At the ML-r²SCAN level, YMgKF6 (space group Imma) shows an electron effective mass of 0.62 m0.
According to ML-r2SCAN+rVV10, Sr3GaH7C4O11 (space group R3) has an electron effective mass of 3.1 m0.
At the ML-r²SCAN level, SrH2S2O6·2H2O (space group C2221) shows an electron effective mass of 0.96 m0.
At the ML-r2SCAN+rVV10 level, C14H12N4S3 (space group P-1) shows an electron effective mass of 5.7 m0.
According to ML-r2SCAN+rVV10, ZnSrCs2As2 (space group P-4m2) has an electron effective mass of 0.198 m0.
At the ML-r2SCAN+U level, SrCa3Mn8O16 (space group P21/m) shows an electron effective mass of 3.8 m0.
According to ML-r2SCAN+rVV10, CdBeCa2Te4 (space group P1) has an electron effective mass of 0.68 m0.
According to ML-r2SCAN+rVV10, Sn2RaS5 (space group Pmmn) has an electron effective mass of 0.39 m0.
According to ML-r2SCAN+rVV10, CdLuBaPSe2 (space group Cmcm) has an electron effective mass of 0.48 m0.
At the ML-r2SCAN+rVV10 level, ZnNaCsPCl5F4 (space group P21/m) shows an electron effective mass of 0.93 m0.
At the ML-r2SCAN+rVV10 level, Ga3AgAs2Se2 (space group Fmm2) shows an electron effective mass of 0.067 m0.
At the ML-r2SCAN+U level, EuCoTeO6 (space group P-31c) shows an electron effective mass of 22.2 m0.
According to ML-r2SCAN+U, Sn2Cr6CaO20 (space group P21) has an electron effective mass of 16.5 m0.
According to ML-r2SCAN+U, Fe3ScB2O9 (space group P21/m) has an electron effective mass of 21.7 m0.
At the ML-r2SCAN+rVV10 level, C17H15SbO (space group P-1) shows an electron effective mass of 5.2 m0.
At the ML-r²SCAN level, Np4Li3K9O16 (space group P21/m) shows an electron effective mass of 15.3 m0.
According to ML-r²SCAN, VGa2RbO6 (space group P-1) has an electron effective mass of 8.8 m0.
According to ML-r²SCAN, hafnium pyroarsenate (HfAs2O7) (space group Pnnm) has an electron effective mass of 0.56 m0.
At the ML-r²SCAN level, CsBrF (space group I4/mmm) shows an electron effective mass of 1.74 m0.
According to ML-r2SCAN+rVV10, BiYBa2O6 (space group R-3) has an electron effective mass of 0.58 m0.
At the ML-r2SCAN+rVV10 level, Cs3Y2ScS6 (space group C2/m) shows an electron effective mass of 0.55 m0.
According to ML-r²SCAN, Ga4BaRaO8 (space group Imm2) has an electron effective mass of 0.36 m0.
At the ML-r2SCAN+rVV10 level, Rb2TeCl4 (space group I4/mmm) shows an electron effective mass of 0.86 m0.
At the ML-r²SCAN level, AgSrF4 (space group I4/mcm) shows an electron effective mass of 29 m0.
At the ML-r2SCAN+U+rVV10 level, Mn2PbCs3Br9 (space group P-3m1) shows an electron effective mass of 0.50 m0.
At the ML-r²SCAN level, Ca2Si3O8 (space group P21/c) shows an electron effective mass of 0.51 m0.
At the ML-r²SCAN level, Nb2CaS4 (space group Pbcm) shows an electron effective mass of 0.69 m0.
According to ML-r2SCAN+U, Fe2LiO3 (space group Pnna) has an electron effective mass of 9.7 m0.
At the ML-r2SCAN+rVV10 level, BaH6S4O16 (space group P21/c) shows an electron effective mass of 0.57 m0.
At the ML-r2SCAN+rVV10 level, C20H36Hf4O4P2Te4 (space group P-1) shows an electron effective mass of 6.4 m0.
According to ML-r²SCAN, CaSr2O3 (space group Fddd) has an electron effective mass of 0.53 m0.
According to ML-r2SCAN+rVV10, Ce3S4Br (space group Pnma) has an electron effective mass of 3.4 m0.